Estimates, from a fitted model

For each compound: ML-estimated band gap [eV]; ML-estimated Debye characteristic temperature [kelvins]
InN₀.₉₆O₀.₀₄ is 0.95 384
ZnSe0.98O0.02 (F-43m) is 2.56 274
O0.21TePb0.79 is 0.21 138
Cu0.7Zn0.3WO4 is 2.46 364
K2Zn3Ge2S8 (C2) is 3.22 250
Ag₃Ga₃GeS₈ is 2.60 253
LaZn₂AgS₄ is 2.32 284
SnSrK₂S₄ is 3.19 221
Cd₀.₉₆SeZn₀.₀₄ is 1.75 185
CuICl is 1.74 148
Tb2Bi6S4N2O25 is 3.58 272
LiFeS₂ is 1.19 294
Zn(NO3)2 is 4.50 280
CdSrGeSe₄ is 2.45 203
Cs₀.₁K₀.₉Nd₂NbO₆ is 4.24 377
CaS₀.₀₅Se₀.₉₅ is 4.00 327